Values estimated by a neural network (not simulated directly).

UPdGa2(103) surface (P4/nmm) by ML-r²SCAN → vacuum work function 3.85 eV
BaFCl (Pnma) by ML-HSE → predicted electronic band gap 7.32 eV
CaZn3Se4 (P-43m) by ML-HSE → predicted electronic band gap 2.43 eV
Pnma CaH2(011) on Fmmm Cs2P3(100) by ML-r2SCAN+rVV10 with HSE06 band edges → valence band offset Ev(CaH2) − Ev(Cs2P3) -1.80 eV
RbF (Pbcm) by ML-r2SCAN and r2SCAN+rVV10 → optical permittivity ε_opt 2.12
MgInSi4Ni6 (Cmmm) by ML-HSE → predicted electronic band gap 0.00 eV
amorphous Fe77P9B14 by ML-r²SCAN (remark: a learned potential made the glass) → formation energy relative to the pure elements -0.03 eV atom⁻¹
Sb(0001) on TiO2-ended BaTiO3(001) (cubic perovskite structure) by ML-r2SCAN+rVV10 with HSE06 band edges → Schottky barrier Φn 0.55 eV
ZrVSi on a Ge (111) substrate by ML-r2SCAN with HSE06 band edges (remark: this method failed a lab check) → Schottky barrier Φn 0.48 eV
CaGe3Br8 (P1) by ML-r2SCAN+rVV10 → mh* 1.58 mₑ
CsCu2Ru4O13 (Pm) by ML-HSE → predicted electronic band gap 0.08 eV
bilayer MgB2Se6 by ML-r2SCAN+rVV10 (remark: this method failed a lab check) → work of adhesion 0.264 J m-2